| compound | space group | case | theory | IP [eV] |
|---|---|---|---|---|
| GeO$_2$(105) | I4$_1$/amd, tetragonal | from the bulk band edges | ML-r2SCAN | 8.83 |